Machine-learned estimates follow: all values approximate what the named method would give, and none is a calculation or measurement. Some random noise has been added.

With exchange and correlation described by ML-r2SCAN, the relaxed adhesion energy (work per area to split the interface, minimized over which surface keeps the impurity) for the Nb(110)/ZrO2(210) (polar orthorhombic hafnia structure) boundary decorated with H at 1/4 monolayer coverage (remark: not checked against measurements) is 1.3 J/m2.
Method: ML-r2SCAN; property: relaxed separation work; structure: an overlayer of Sn(100) on rock salt-type HfC(001) with N impurities at 3.7e14 cm⁻² at the buried interface (remark: not checked against measurements); value: 1.0 J/m².
In ML-r2SCAN, the impurity-modified work of separation associated with the Ag(001)/ZrO2(-111) (baddeleyite structure) stack with C at a coverage of 0.80 ML between the layers (remark: not checked against measurements) is 0.2 J/m2.
In ML-r2SCAN, the interfacial work of separation associated with Zn(0001) on anti-CdI2-type Ta2C(01-12) with 9.9 atoms of Mg per square nanometre trapped beneath the film (remark: not checked against measurements) is 1.73 J/m2.
The ML-r2SCAN+rVV10 prediction for the separation energy per unit area (after relaxation, impurity kept on the side that minimizes the energy) of the Ir(111)-on-corundum-type In2O3(0001) interface carrying 14.0 atoms of F per square nanometre (remark: this method failed a lab check: a work of adhesion's change between two substrates) is 1.05 J/m².
[ML-r2SCAN+rVV10] The relaxed work of separation (impurity left on the energetically preferred surface) for the Pb(111)/B-ended aluminium diboride-type TaB2(0001) junction incorporating 9.4 atoms/nm² of Cl (remark: this method has passed no lab check, and failed one on pairs that react) is 0.3 J/m2.
In this work, the relaxed film-substrate work of separation for Au(001) in contact with rutile-type IrO2(100) across an interface containing 4.7e14 atoms/cm² of Ti (remark: not checked against measurements) at the ML-r2SCAN level is 0.99 J/m².
In the ML-r2SCAN description of Cu(111) in contact with C40-type TaSi2(0001) across an interface containing N at an areal density of 12.7 nm^-2 (remark: not checked against measurements), the work of adhesion (energy per area to part the interface into relaxed surfaces, leaving the impurity where the energy is lower) is about 1.2 J/m².
For the work of separation after relaxation for an overlayer of Tl(0001) on TiC(001) (rock salt structure) with 6.0 atoms/nm² of H at the buried interface (remark: not checked against measurements), the ML-r2SCAN value is 0.4 J/m2.
With ML-r2SCAN+rVV10, the relaxed adhesion energy (work per area to split the interface, minimized over which surface keeps the impurity) for the Ni(111)/NiGe(210) (MnP structure) interface with Mg at a coverage of 0.32 ML (remark: this method has passed no lab check, and failed one on pairs that react) is about 2.8 J/m².
For reference, the ML-r2SCAN relaxed separation work (lower of the values for leaving the impurity on the film or on the substrate) for an interface holding C at 13.5 atoms per nm² between Sn(100) and orthorhombic perovskite-type LaGaO3(120) (remark: not checked against measurements) is about 0.0 J/m2.
In the ML-r2SCAN description of ζ-Fe2N-type W2C(111) covered first with 3.4e14 atoms/cm² of Ti and then with Sb(0001) (remark: not checked against measurements), the interfacial work of separation (both surfaces relaxed, impurity retained by the one that binds it more strongly) is 1.99 J/m².
The predicted impurity-modified work of separation for the Pd(001)/Sr-ended orthorhombic perovskite-type SrHfO3(101) junction incorporating C at 0.44 monolayer coverage (remark: not checked against measurements), using ML-r2SCAN, is about 0.8 J/m2.
ML-r2SCAN+rVV10 | the Nb(110)-on-tetragonal zirconia-type HfO2(101) interface carrying Cl at a dose of 1.3e15 cm^-2 (remark: this method failed a lab check: a work of adhesion's change between two substrates) | relaxed separation energy per unit area | 0.4 J/m²
